# Properties predicted by machine learning

At the ML-r2SCAN+rVV10 level, Fr3Rb2AuSb2 (R-3m) shows a shear modulus G of 6.5 GPa.

At the ML-r2SCAN with HSE06 band edges level, V3Ir on GaN(0001) (remark: this method failed a lab check) shows a barrier height ΦBn of 0.43 eV.